Neural-network predictions for possibly hypothetical materials (not simulated directly).

With ML-r²SCAN+rVV10, we obtain for C18H14ClNO3 (space group P21, no. 4) a hole mass of 10.4 m_0.